# Approximate values from a learned model for real and hypothetical materials (not calculations)

According to ML-r2SCAN+rVV10 with HSE06 band edges, HfGeTe4(010) deposited on RbTmO2(10-14) (remark: 4f levels left out) has a VBO (HfGeTe4 − RbTmO2) of 1.22 eV.
According to ML-r2SCAN, amorphous Si63Mg37 oxynitride with 27% N (remark: a learned potential made the glass) has a formation energy of -2.37 eV/atom.
According to ML-PBEsol, tetragonal Nb3Si (I-4) has a bulk resistivity at room temperature of 210 μΩ-cm.
At the ML model of the study of adsorption in HSE06 (starting from r2SCAN's structures) level, orthorhombic Co5HfP2 (010) (Immm) shows a HSE06 adsorption energy of OH of -1.42 eV.